Within ML-r²SCAN+rVV10, amorphous Nb36Mg31In27Sn6 oxide (remark: a learned potential made the glass) is found to have a formation energy E_f of -2.58 eV atom⁻¹.

amorphous Fe56K26P18 oxide was studied in ML-r²SCAN+rVV10 (remark: a learned potential made the glass), where its formation energy E_f equals -2.30 eV atom⁻¹.

amorphous Si71Y15Ca14 oxide was studied in ML-r²SCAN+rVV10 (remark: a learned potential made the glass), where its formation energy E_f equals -3.17 eV atom⁻¹.

amorphous H94K6 oxide was studied in ML-r²SCAN+rVV10 (remark: a learned potential made the glass), where its formation energy E_f equals -1.62 eV atom⁻¹.

Within ML-r²SCAN, amorphous Fe75Hf11N14 (remark: a learned potential made the glass) is found to have a formation energy E_f of -0.07 eV atom⁻¹.

Lu0.49Hf0.41Si0.1O1.029N0.484 glass was studied in ML-r²SCAN+rVV10 (remark: a learned potential made the glass), where its formation energy E_f equals -3.00 eV atom⁻¹.

amorphous La90B6Nb4 oxynitride with 46% N was studied in ML-r²SCAN+rVV10 (remark: a learned potential made the glass), where its formation energy E_f equals -2.54 eV atom⁻¹.

(In2O3)0.637(Ga2O3)0.133(MgO)0.23 glass was studied in ML-r²SCAN+rVV10 (remark: a learned potential made the glass), where its formation energy E_f equals -1.93 eV atom⁻¹.

Within ML-r²SCAN+rVV10, amorphous W50C29H21 at 2.418 g/cm³ (remark: a learned potential made the glass) is found to have a formation energy E_f of 0.39 eV atom⁻¹.

Ge48Sb13S39 glass was studied in ML-r²SCAN+rVV10 (remark: a learned potential made the glass), where its formation energy E_f equals -0.07 eV atom⁻¹.

Within ML-r²SCAN+rVV10, (ZnO)0.579(SnO2)0.368(Ga2O3)0.053 glass (remark: a learned potential made the glass) is found to have a formation energy E_f of -1.69 eV atom⁻¹.

B0.69Si0.31O1.045N0.406 glass was studied in ML-r²SCAN+rVV10 (remark: a learned potential made the glass), where its formation energy E_f equals -2.12 eV atom⁻¹.

amorphous Ta47W26Ge20Ti7 oxide was studied in ML-r²SCAN+rVV10 (remark: a learned potential made the glass), where its formation energy E_f equals -2.57 eV atom⁻¹.

Ni40Ta31Ti17Nb12 glass was studied in ML-r²SCAN (remark: a learned potential made the glass), where its formation energy E_f equals -0.07 eV atom⁻¹.

Within ML-r²SCAN+rVV10, amorphous B28Se72 (remark: a learned potential made the glass) is found to have a formation energy E_f of -0.23 eV atom⁻¹.

amorphous Au70Si11Ti10P9 oxide was studied in ML-r²SCAN+rVV10 (remark: a learned potential made the glass), where its formation energy E_f equals -1.49 eV atom⁻¹.

Ni66Al34 glass was studied in ML-r²SCAN (remark: a learned potential made the glass), where its formation energy E_f equals -0.36 eV atom⁻¹.

amorphous Al44Si22Mg20Zr14 oxynitride with 50% N was studied in ML-r²SCAN+rVV10 (remark: a learned potential made the glass), where its formation energy E_f equals -2.19 eV atom⁻¹.

Within ML-r²SCAN+rVV10, Ta0.79Si0.21O1.832N0.375 glass (remark: a learned potential made the glass) is found to have a formation energy E_f of -2.69 eV atom⁻¹.

Within ML-r²SCAN+rVV10, amorphous Al49La45Fe6 oxide (remark: a learned potential made the glass) is found to have a formation energy E_f of -3.44 eV atom⁻¹.

Within ML-r²SCAN+rVV10, Si57C43 glass (at.%, density 2.355 g/cm³) (remark: a learned potential made the glass) is found to have a formation energy E_f of 0.33 eV atom⁻¹.

Within ML-r²SCAN+rVV10, amorphous Ta71Ni29 oxide (remark: a learned potential made the glass) is found to have a formation energy E_f of -2.80 eV atom⁻¹.

Within ML-r²SCAN+rVV10, (Bi2O3)0.379(GeO2)0.579(ZnO)0.041 glass (remark: a learned potential made the glass) is found to have a formation energy E_f of -1.52 eV atom⁻¹.

(La2O3)0.62(Ta2O5)0.38 glass was studied in ML-r²SCAN+rVV10 (remark: a learned potential made the glass), where its formation energy E_f equals -3.54 eV atom⁻¹.

Within ML-r²SCAN+rVV10, Hf79Zr21 glass (density 2.134 g/cm³) (remark: a learned potential made the glass) is found to have a formation energy E_f of 0.21 eV atom⁻¹.

Zr61H39 glass (density 2.005 g/cm³) was studied in ML-r²SCAN+rVV10 (remark: a learned potential made the glass), where its formation energy E_f equals -0.36 eV atom⁻¹.

Within ML-r²SCAN+rVV10, Ge4Si16Te80 glass (remark: a learned potential made the glass) is found to have a formation energy E_f of 0.06 eV atom⁻¹.

Within ML-r²SCAN+rVV10, B66H23Si11 glass (density 1.928 g/cm³) (remark: a learned potential made the glass) is found to have a formation energy E_f of 0.16 eV atom⁻¹.

Si35C65 glass (at.%, density 2.052 g/cm³) was studied in ML-r²SCAN+rVV10 (remark: a learned potential made the glass), where its formation energy E_f equals 0.55 eV atom⁻¹.

(Ta2O5)0.493(TiO2)0.507 glass was studied in ML-r²SCAN+rVV10 (remark: a learned potential made the glass), where its formation energy E_f equals -3.11 eV atom⁻¹.

Within ML-r²SCAN+rVV10, amorphous Ta87Al13 oxynitride with 45% N (remark: a learned potential made the glass) is found to have a formation energy E_f of -2.22 eV atom⁻¹.

amorphous As30Te70 was studied in ML-r²SCAN+rVV10 (remark: a learned potential made the glass), where its formation energy E_f equals 0.13 eV atom⁻¹.